A fitted model's guesses:

At the ML-r²SCAN+rVV10 level, Sr2Al3In2GaTe10Au2 (space group P21/m) (at 300 K) shows a median v_g of heat-carrying phonons of 1.23 km/s.
According to ML-r²SCAN and HSE06, Ba3Mo2O9 (space group Pnma) has a below-gap reflectance of 0.114.